Estimates for ideal, clean interfaces

formula	functional	remark	ideal work of separation [J/m^2]
Pm-3m SrTiO3(110) on C2 BaTi2O5(10-1)	estimated r²SCAN+rVV10	-	1.63
Y2Ti2O7 (100) on a K2PdCl4 (001) substrate	estimated r²SCAN+rVV10	-	0.74
P6/mmm CoSn(10-10) on P63mc ZnO(10-10)	estimated r²SCAN+rVV10	this method failed a lab check: work of separation	1.53
Ag2F (10-10) on a Ta2Si (211) substrate	estimated r²SCAN+rVV10	-	2.75
TiO2-terminated cubic perovskite-type BaTiO3 (001)/RuAl (110) interface	estimated r²SCAN+rVV10	this method failed a lab check: a work of adhesion's change between two substrates	1.99
Hf2Te (100) on a V (110) substrate	estimated r²SCAN+rVV10	-	2.81
Pd (110) on a Si (110) substrate	estimated r²SCAN+rVV10	this method failed a lab check: work of separation	4.8
Nb3Sn (110) on a CsAu (110) substrate	estimated r²SCAN+rVV10	this method failed a lab check: work of separation	1.54
Pm-3m LuMg(100) on P-42m AgIn5Se8(001)	estimated r²SCAN+rVV10	this method failed a lab check: work of separation	2.99
Ag (110) on a ZnWO4 (010) substrate	estimated r²SCAN+rVV10	this method failed a lab check: work of separation	0.68
Cu6Sn5 (001) on a KHgF3 (110) substrate	estimated r²SCAN+rVV10	this method failed a lab check: work of separation	1.51
P63/mmc TlInS2(0001) on Pbam Pb3O4(110)	estimated r²SCAN+rVV10	-	0.29